Estimates, from a fitted model

Furthermore, F2 [P63/mmc, no. 194] exhibits an ML-estimated v_L of 3220 m/s.